Machine-learning estimates for real and hypothetical materials (not first-principles results):

With ML-r2SCAN+rVV10, we obtain for URbCs2Se4 in P2/m, no. 10 an estimated bandgap of 0.83 eV.